Values estimated by a neural network for materials that may not exist (not calculations).

crystal & symmetry & case & theory & result \\
\hline
LaSm3Zr3O12 & P1 & temperature: 300 & ML-DFT-r2SCAN & direction-averaged phonon thermal conductivity of the isotopically pure crystal at 300 K from the Boltzmann transport equation with r2SCAN 2.0 W/m-K \\
Nd2Co(CrO4)2(TeO3)2 & P-1 & at 300 K & ML-r²SCAN+U & κL (isotopically pure) 3 W/m-K \\